Estimates, from a fitted model

# ML-estimated volume per atom V₀ [Å^3]; ML-estimated enthalpy of formation ΔH_f [eV/at.]
Ba5S4Br2O12: 18.27, -2.44
BAuH11C4ClO2: 10.45, -0.39
Bi2H4AuF16: 13.43, -1.72
Ba7La6Co2O19: 16.86, -3.10
Ba2Ni1.95Sc0.05ClF7: 15.45, -3.10
Pb2F5: 15.22, -2.25
CeO8Sm2Tb2: 14.89, -3.78
MgMnCr4O8: 10.56, -2.48